Estimated by a model fitted to DFT

We ran ML-r2SCAN+rVV10 on F-43m CdTe(100) on an I4/mmm Ba$_{2}$SnO$_{4}$(001) substrate and found that its work per unit area to separate the interface into two free surfaces is 0.48 J/m^2.
When P4/mmm CoPt(101) on a P6$_{3}$/mmc TiSe(10-10) substrate is calculated with ML-r2SCAN+rVV10, the work per unit area to separate the interface into two free surfaces is 2.45 J/m^2.